Lu7Al25GeC25 in C2/m
functional: ML-r²SCAN
remark: without LO-TO splitting
highest phonon wavenumber at q = 0 (without LO–TO splitting): 906 cm-1

TlBi2SbS4 in Ama2, temperature: 300
functional: ML-r²SCAN
Tr(κ_L)/3 of the isotopically pure material at room temperature (BTE, r2SCAN functional): 0.56 W/(m·K)

In0.125Al0.25Ga0.625Sb/AlSb interface, pseudomorphic on AlAs0.5Sb0.5(110)
functional: ML-HSE06 with spin–orbit coupling
remark: this method failed a lab check
valence band offset ΔE_v (positive if lower in AlSb): 0.40 eV

BaSr3MgSi3 in I4mm
functional: ML-r²SCAN
formation energy: -0.43 eV/atom

Co2ZnGe2 in Pnma
functional: ML-r²SCAN
B_0: 143 GPa

Mg2Zn2Si2SnGeAs8 in P-1, neutral Mg vacancy, Mg-rich
functional: ML-r²SCAN
ΔE_f: 3.32 eV

amorphous carbon-hydrogen (52 at.% C and 48 at.% H, density 1.728 g/cm³)
functional: ML-r²SCAN+rVV10
remark: a learned potential made the glass
formation energy per atom: 0.10 eV/atom

amorphous Si0.54Al0.26Y0.2O1.77
functional: ML-r²SCAN
remark: a learned potential made the glass
formation energy per atom: -3.15 eV/atom

HfTi6Te in P4/mmm
functional: ML-r²SCAN
B_0: 103 GPa

amorphous Mo0.42B0.3Si0.28
functional: ML-r²SCAN
remark: a learned potential made the glass
mass density ρ_m: 7.06 g/cm^3

interface between Sm and AlGaN2(000-1)
functional: ML-r²SCAN with HSE06 band edges
remark: this method failed a lab check; 4f levels left out
E_c − E_F at the interface: 1.79 eV

CeZn3As3 in R-3
functional: ML-HSE06
estimated band gap: 1.03 eV

PtTl on amorphous HfO2
functional: ML-r²SCAN
remark: a learned potential made the glass
unrelaxed work of separation: 0.38 J m-2

RbZn(BH4)3 in P2_1/c
functional: ML-r²SCAN
effective mass of holes: 5.4 m0

In2Ta2NbAs6 in R32
functional: ML-r²SCAN
Drude plasma frequency: 2.92 eV

film of Cs2O(0001) on Ga2AsP(001) [zincblende (100)]
functional: ML-r²SCAN+rVV10
remark: this method failed a lab check
work of separation per unit area: 0.40 J m-2

amorphous SiO2/HfO2 interface with 3.6×10¹⁴ cations per cm² (50% Cs, 50% V) added as an oxide layer
functional: ML-r²SCAN
remark: a learned potential made the glass; this method failed a lab check; the HfO2 is largely crystalline
V_th shift: -1.273 V

interface between YIn and SiGe(100)
functional: ML-r²SCAN with HSE06 band edges
remark: this method failed a lab check
E_c − E_F at the interface: 0.33 eV

amorphous Co0.72Nb0.16P0.12
functional: ML-r²SCAN
remark: a learned potential made the glass; the modulus is about 15% above a fully relaxed glass's
elastic modulus (E): 166 GPa

RuMo3 in R-3m
functional: ML-r²SCAN
Drude plasma frequency: 6.79 eV

Cr2Si2O7 in C2/m, neutral V_O, O-rich
functional: ML-r²SCAN
ΔE_f: 5.18 eV

Mg2MnWN4 in Pmma, (111) slab
functional: ML-r²SCAN
surface energy γ: 1.71 J m-2

TaB2(10-12)/AgInO2(01-12) stack
functional: ML-r²SCAN+rVV10 with HSE06 band edges
remark: this method failed a lab check
E_c − E_F at the interface: -0.12 eV

HfTi5Ir4 in C2/m
functional: ML-r²SCAN
formation energy: -0.83 eV/atom